Output of a DFT surrogate (not calculations):

Mg2YSbO6 in R-3, #148 by ML-r²SCAN → bandgap (r2SCAN, SOC not included) 4.61 eV
SbOF3 in Cmcm, #63 by ML-r²SCAN → bandgap (r2SCAN, SOC not included) 2.38 eV
Tl3Si5ON9 in Pbcm, #57 by ML-r²SCAN → bandgap (r2SCAN, SOC not included) 1.53 eV
FrRbSn2Al2 in P3m1, #156 by ML-r²SCAN → bandgap (r2SCAN, SOC not included) 0.34 eV
Fr5TcO6 in C2/m by ML-r²SCAN → bandgap (r2SCAN, SOC not included) 1.80 eV
CNSOF5 in P-1, #2 by ML-r²SCAN → bandgap (r2SCAN, SOC not included) 5.09 eV
VInBiPO8 in I-4m2, #119 by ML-r²SCAN → bandgap (r2SCAN, SOC not included) 2.90 eV
C4H11NMg2 in P21/c by ML-r²SCAN → bandgap (r2SCAN, SOC not included) 4.03 eV
C4H8Cl2SrO4Pb2 in P-1, #2 by ML-r²SCAN → bandgap (r2SCAN, SOC not included) 4.17 eV
C26H20O2 in C2, #5 by ML-r²SCAN → bandgap (r2SCAN, SOC not included) 2.93 eV
BiGa31O48 in P1, #1 by ML-r²SCAN → bandgap (r2SCAN, SOC not included) 2.04 eV
C14H24Bi6Rb2 in P-1, #2 by ML-r²SCAN → bandgap (r2SCAN, SOC not included) 2.04 eV
K2LiYF6 in Fm-3m, #225 by ML-r²SCAN → bandgap (r2SCAN, SOC not included) 8.10 eV
NaRaBi in P4/nmm, #129 by ML-r²SCAN → bandgap (r2SCAN, SOC not included) 0.71 eV
Na4SrAs2 in Cc by ML-r²SCAN → bandgap (r2SCAN, SOC not included) 1.05 eV
Bi2CuAlS5 in Cmc2_1, #36 by ML-r²SCAN → bandgap (r2SCAN, SOC not included) 0.94 eV
Be5Te3S2 in I-4m2, #119 by ML-r²SCAN → bandgap (r2SCAN, SOC not included) 2.14 eV
RbCaAlH6 in Imma, #74 by ML-r²SCAN → bandgap (r2SCAN, SOC not included) 2.98 eV
ScTa3S6 in P6_3/mcm, #193 by ML-r²SCAN → bandgap (r2SCAN, SOC not included) 0.35 eV
Ca3LuB9O18 in P6_3/m, #176 by ML-r²SCAN → bandgap (r2SCAN, SOC not included) 6.00 eV
BaCaZnP2 in Cmc2_1, #36 by ML-r²SCAN → bandgap (r2SCAN, SOC not included) 0.70 eV
BaSrNdGdY2O8 in P-1, #2 by ML-r²SCAN (remark: 4f levels left out) → bandgap (r2SCAN, SOC not included) 4.14 eV
KTiIn3PbSe7 in Cc by ML-r²SCAN → bandgap (r2SCAN, SOC not included) 0.80 eV
Rb3B6S10Br in R3m, #160 by ML-r²SCAN → bandgap (r2SCAN, SOC not included) 3.53 eV
KI3O8 in P-4, #81 by ML-r²SCAN → bandgap (r2SCAN, SOC not included) 3.65 eV
MgInAlS4 in P2/m, #10 by ML-r²SCAN → bandgap (r2SCAN, SOC not included) 1.97 eV
In24IrAs7Se48 in P1, #1 by ML-r²SCAN → bandgap (r2SCAN, SOC not included) 0.75 eV
CsAsTeO6 in P312 by ML-r²SCAN → bandgap (r2SCAN, SOC not included) 3.73 eV
SrNdF5 in C2/c, #15 by ML-r²SCAN (remark: 4f levels left out) → bandgap (r2SCAN, SOC not included) 7.79 eV
CaMgSi2P4 in P4/mmm, #123 by ML-r²SCAN → bandgap (r2SCAN, SOC not included) 0.52 eV
C10H16 in P-42_1c, #114 by ML-r²SCAN → bandgap (r2SCAN, SOC not included) 5.82 eV
RbBe2(BO3)F2 in P2_12_12_1, #19 by ML-r²SCAN → bandgap (r2SCAN, SOC not included) 6.82 eV